Estimated by a model fitted to DFT

formula; space group; case; theory; remark; result
monoclinic HfO2; P21/c; Lu on Hf's site next to P on Hf's site; ML-HSE06; shallow levels aren't counted; (0/2−) transition level above the valence band 4.28 eV
4H-carborundum; -; Pt–P defect pair (Pt_Si–P_C); ML-HSE06; shallow levels aren't counted; (−/2−) double acceptor level above the valence band 2.61 eV
α-aluminium oxide; -; Li–Ga defect pair (Li_i–Ga_Al); ML-estimated HSE06; shallow levels aren't counted; (+/−) transition level above the valence band 6.64 eV
cubic Sc2O3; Ia-3; Al on Sc's site next to Cu on Sc's site; surrogate HSE06; shallow levels aren't counted; (0/−) acceptor level above the valence band 1.73 eV
h-boron nitride; #194; Na–F defect pair (Na_i–F_i); surrogate HSE06; shallow levels aren't counted; (2+/+) double donor level above the valence band 0.07 eV
monoclinic zirconium oxide; -; Mn–In defect pair (Mn_i–In_Zr); estimated HSE06; shallow levels aren't counted; (+/0) donor level above the valence band 2.97 eV
wurtzite aluminium nitride; #186; Mn–Br defect pair (Mn_Al–Br_N); estimated HSE06; shallow levels aren't counted; (2+/+) double donor level above the valence band 1.21 eV
low quartz (silicon dioxide); -; Li–C defect pair (Li_Si–C_O); ML-HSE06; shallow levels aren't counted; (−/3−) transition level above the valence band 6.3 eV
beta-trisilicon tetranitride; -; Ti–As defect pair (Ti_Si–As_N); ML-estimated HSE06; shallow levels aren't counted; (3+/2+) triple donor level above the valence band 0.35 eV
zinc-blende gallium(III) antimonide; -; N–Cl defect pair (N_i–Cl_Sb); estimated HSE06; shallow levels aren't counted; (+/−) transition level above the valence band 0.65 eV
hafnium zirconate; #7; vacancy–W defect pair (v_Zr–W_Hf), ordered alloy structure; ML-predicted HSE06; shallow levels aren't counted; (7−/8−) transition level above the valence band 5.51 eV
cubic yttrium(III) oxide; #206; Co–Sb defect pair (Co_i–Sb_Y); ML-HSE06; shallow levels aren't counted; (2−/3−) triple acceptor level above the valence band 5.23 eV
carbon; #227; Li–N defect pair (Li_i–N_C); ML-estimated HSE06; shallow levels aren't counted; (+/0) donor level above the valence band 2.31 eV
rutile titania; -; Cl–P defect pair (Cl_i–P_Ti); ML-predicted HSE06; shallow levels aren't counted; (2+/+) double donor level above the valence band 2.05 eV
CuAu-I ordered As2GaIn; #115; Nb–Hf defect pair (Nb_Ga–Hf_Ga), ordered alloy structure; ML-predicted HSE06; shallow levels aren't counted; (3+/+) transition level above the valence band 0.05 eV